Predictions of a model fitted to DFT:

[ML-r2SCAN+rVV10] (001)-oriented C12H36SnBiI12N4 surface (space group P-1), from the bulk band edges: valence band maximum below the vacuum level = 5.28 eV